Li3Zr2Rh2Au3O12 [Cmmm, #65] by ML-HSE06 → predicted energy band gap 0.47 eV
amorphous GaMg (atomic ratio Ga:Mg = 75:25, ρ = 2.248 g/cm³) by ML-r2SCAN+rVV10 (remark: a learned potential made the glass) → formation energy per atom (E_form) 0.04 eV per atom
amorphous HfLaScOx (Hf:La:Sc = 49:36:15) by ML-r2SCAN with HSE06's shift (remark: a learned potential made the glass; this method failed a lab check) → predicted Tauc bandgap Eg 5.45 eV
Sc2Y5In9 [P4/nmm], In and Sc on each other's sites, charge: 0 by ML-r2SCAN → antisite pair formation energy (nearby sites) 1.19 eV
LiZr2Pt2 [R-3m, #166] by ML-r2SCAN → ΔHf -0.87 eV per atom
amorphous P-La-O-N (cation ratio P:La = 67:33, N/(N+O) = 0.41) by ML-r2SCAN+rVV10 (remark: a learned potential made the glass) → formation energy per atom (E_form) -2.24 eV per atom
monolayer PtS2 on Ir(111) by ML-r2SCAN+rVV10 with HSE06 band edges (remark: this method failed a lab check) → n-type Schottky barrier height 1.27 eV
Li4CaMn2Ge2N5(100) surface [Cm, #8] by ML-r2SCAN → electron work function 3.11 eV
cubic AlSb(110)/rhombohedral NaErS2(10-14) interface by ML-r2SCAN+rVV10 (remark: this method failed a lab check) → W_sep 0.40 J/m^2
amorphous Y53Ni34Sc13 oxynitride with 34% N by ML-r2SCAN+rVV10 (remark: a learned potential made the glass) → gravimetric density 5.12 g/cc
CrVSi2 [P2_1, #4] by ML-r2SCAN → ΔHf -0.35 eV per atom
Imm2 Cu2SnTe3(010) on Fm-3m SrF2(111), fit 2 by ML-r2SCAN+rVV10 (remark: this method failed a lab check) → W_sep 0.22 J/m^2
ZrVMo(10-11) surface [P3m1, #156] by ML-r2SCAN → surface energy 2.25 J/m^2
amorphous Si56Ta24Al20 oxide by ML-HSE06 (remark: a learned potential made the glass) → predicted band gap including tail states 4.96 eV
Pm-3m ScRh3(100) on Pcca BiGaO3(001) by ML-r2SCAN+rVV10 with HSE06 band edges (remark: this method failed a lab check) → n-type Schottky barrier height 0.73 eV
hexagonal NiSb(10-10)/monoclinic BiScO3(010) interface by ML-r2SCAN+rVV10 (remark: this method failed a lab check) → W_sep 0.64 J/m^2